At the ML-r2SCAN level, Zr3Al4Bi4SbO24 in I-42m shows a direction-averaged coefficient of linear thermal expansion (CLTE) at 300 K of 6 10⁻⁶/K.

At the ML-r2SCAN level, monoclinic PdTe₄ in C2/c shows a direction-averaged coefficient of linear thermal expansion (CLTE) at 300 K of 16 10⁻⁶/K.